| compound | space group | system | method | remark | result |
|---|---|---|---|---|---|
| Ac2GaGe3N7 | C2/c | - | ML-r2SCAN meta-GGA | - | r2SCAN-BTE orientationally averaged lattice thermal conductivity at room temperature in the isotopically pure limit 3.9 W/mK |
| bilayer of CuSe | - | - | ML-r²SCAN+rVV10 | this method failed a lab check | separation work 0.374 J/m^2 |
| Ca1 O2 Rh2 Se2 | C2/m | - | ML-r²SCAN+U and HSE06 | - | high-frequency dielectric constant 8.9 |
| Ge21 Ir14 Rh2 Ti3 | P21/c | - | ML-r²SCAN+rVV10 | - | formation energy from the elements -0.47 eV atom⁻¹ |
| Ac2 O3 | P-3m1 | - | an ML model of an optimally tuned hybrid with spin-orbit coupling | - | predicted band-gap energy 5.51 eV |
| N4 Tl3 Zr6 | P-6m2 | (10-11) surface plane | ML-r2SCAN meta-GGA | - | surface energy 1.50 J/m^2 |
| Ag(001) on InTaO4(−111) (wolframite structure) | - | - | ML-r²SCAN+rVV10 with HSE06 band edges | - | electron Schottky barrier 2.05 eV |
| Na4 Sn1 Te4 | P212121 | at 300 K | ML-r²SCAN+rVV10 | - | monoisotopic lattice thermal conductivity 0.40 W/mK |
| HfTe2/1L-HfS2 junction | - | - | ML-r²SCAN+rVV10 | - | unrelaxed interfacial cleavage energy 0.22 J/m^2 |
| La1 O1 Sb1 Zn1 | R-3m | - | ML-r2SCAN meta-GGA | - | predicted band-gap energy 0.39 eV |
| Ga1 Mg1 O6 Sc1 Ti1 | P2/m | - | ML-r2SCAN meta-GGA | - | predicted band-gap energy 3.36 eV |
| a-Al–Si–O–N (31.1 at.% Al, 12.1 at.% Si, 28.4 at.% O and 28.4 at.% N) | - | - | ML-r²SCAN+rVV10 | a learned potential made the glass | modulus of elasticity in tension 194 GPa |
| Rh | P63/mmc | dilute Hf solute | ML-r2SCAN meta-GGA | - | enthalpy of solution from the pure element -2.61 eV |
| Rh(100)/1L-TiS3 junction | - | - | ML-r²SCAN+rVV10 with HSE06 band edges | this method failed a lab check | electron Schottky barrier 0.12 eV |
| Al1 Cd1 K1 P2 | P2/m | (001) surface plane | ML-r2SCAN meta-GGA | - | ionization potential 1.72 eV |
| PbRu on amorphous SiO2 | - | - | ML-r2SCAN meta-GGA | a learned potential made the glass | work of separation with slabs frozen at the interface geometry 0.04 J/m^2 |
| Ge3SiO | P3 | - | ML-HSE06 hybrid DFT | - | high-frequency dielectric constant 9.9 |
| Ru(0001) on top of WO2(100) | - | - | ML-r²SCAN+rVV10 | this method failed a lab check | work of interfacial separation per unit area 2.40 J/m^2 |
| Sn(100) on top of baddeleyite-type ZrO2(111) | - | - | ML-r²SCAN+rVV10 with HSE06 band edges | - | electron Schottky barrier 1.23 eV |
| BaBPO5 | P3121 | at 300 K | ML-r2SCAN meta-GGA | - | monoisotopic lattice thermal conductivity 2.35 W/mK |
| a-Hf29.6Al2Si2O66.3 | - | - | ML-r²SCAN with HSE06's shift | a learned potential made the glass; this method failed a lab check | predicted Tauc gap 5.56 eV |
| Cd1 Ga1 N1 O1 | Pca21 | C on the N site (CN) | ML-r²SCAN with HSE06 band edges | further charges may be stable | trap level Et − Ev (0/−) 1.29 eV |
| As1 Ga1 Si1 | Imm2 | H interstitial (H_i), in the growth that favours it most | ML-r²SCAN with HSE06 band edges | further charges may be stable | formation energy with the Fermi level at midgap 1.83 eV |
| PHgPdSe3 | P212121 | Pd on Hg's site, in the growth that favours it most | ML-r²SCAN with HSE06 band edges | further charges may be stable | formation energy with the Fermi level at midgap 0.80 eV |